Machine-learning estimates for known or invented materials (not calculations):

ML-HSE run on KRb7Mn8Ga8F48 in Cmcm finished: estimated band-gap energy = 4.82 eV
ML-r²SCAN run on Fe on β-Ga2O3(001) finished: specific interface energy γ_i = 3.71 J m-2